{"compound": "Cu4Al2Ga5", "space_group": "Immm", "method": "ML-r2SCAN", "reflectance at 650 nm [%]": 75}
{"compound": "C10H18N2O8Mn", "space_group": "P1", "method": "ML-r2SCAN", "r2SCAN Eg w/o SOC [eV]": 2.8}
{"compound": "Ba3Ca21Ni16P32", "space_group": "C2221", "method": "ML-r2SCAN", "interband imaginary permittivity ε″ at 1.5 eV": 10}
{"compound": "Ca4RuO6", "space_group": "R-3c", "method": "ML-r2SCAN", "mh* (ab plane) [mₑ]": 4}
{"compound": "CoAl(110) on La2O3(0001) (A-type sesquioxide structure)", "method": "ML-r2SCAN+rVV10", "film–substrate separation [Å]": 1.8}
{"compound": "BaMgZnGe2Te5", "space_group": "Pmn21", "method": "ML-r2SCAN+rVV10 shifted to the HSE06 gap", "n(0)": 3.3}
{"compound": "MoPd5Cd4", "space_group": "P4/mmm", "method": "ML-r2SCAN", "reflectance at 450 nm [%]": 53}
{"compound": "Cu5GePd6Se6", "space_group": "Fmmm", "method": "ML-r2SCAN", "resistivity–mean free path product along the worst axis [×10⁻¹⁶ Ω m²]": 34}